Surrogate-model predictions

Fm3̄m Ni (100) on F4̄3m CdTe (100) was studied in ML-r2SCAN+rVV10 (remark: this method failed a lab check: work of separation), where its ideal work of separation (W_sep) equals 2.03 J/m^2. Ba(110) on Ca-ended CaSnO3(010) (orthorhombic perovskite structure) was studied in ML-r2SCAN+rVV10 (remark: this method failed a lab check: a work of adhesion's change between two substrates), where its separation work equals 0.96 J/m^2. I4/mmm Hf3Te2(001) on P4/mbm RbAlF4(100) was studied in ML-r2SCAN+rVV10 (remark: this method failed a lab check: work of separation), where its ideal work of separation (W_sep) equals 0.25 J/m^2. P6/mmm La₁₀Si₈O₃ (101̄0) on P6₃/mmc Ru (101̄0) was studied in ML-r2SCAN+rVV10, where its ideal work of separation (W_sep) equals 3.87 J/m^2. Within ML-r2SCAN+rVV10, P6̄2m Pd₂Ge (101̄0) on Pm3̄m FeNi₃ (110) is found to have an ideal work of separation (W_sep) of 3.88 J/m^2. Within ML-r2SCAN+rVV10, Pm3̄n V₃Ge (100) on P6₃/mmc Ti₂InN (101̄0) is found to have an ideal work of separation (W_sep) of 2.1 J/m^2. R3̄m NaInS₂ (101̄4) on Fm3̄m Li₂S (110) was studied in ML-r2SCAN+rVV10, where its ideal work of separation (W_sep) equals 0.78 J/m^2. Within ML-r2SCAN+rVV10, P6̄m2 WC (101̄0) on F4̄3m CuI (110) (remark: this method failed a lab check: work of separation) is found to have an ideal work of separation (W_sep) of 1.16 J/m^2. Within ML-r2SCAN+rVV10, Fm3̄m LaMg₃ (100) on P6₃mc GaN (112̄0) (remark: this method failed a lab check: work of separation) is found to have an ideal work of separation (W_sep) of 2.58 J/m^2. Within ML-r2SCAN+rVV10, Fm3̄m NbN (100) on Pm3̄m SrTiO₃ (110) (remark: this method failed a lab check: work of separation) is found to have an ideal work of separation (W_sep) of 1.28 J/m^2. Ce (111) in contact with SnO (001) was studied in ML-r2SCAN+rVV10 (remark: this method failed a lab check: a work of adhesion's change between two substrates), where its separation work equals 0.9 J/m^2. Within ML-r2SCAN+rVV10, I4/m Hf₅Te₄ (100) on P3̄m1 MgI₂ (0001) (remark: this method failed a lab check: work of separation) is found to have an ideal work of separation (W_sep) of 0.18 J/m^2.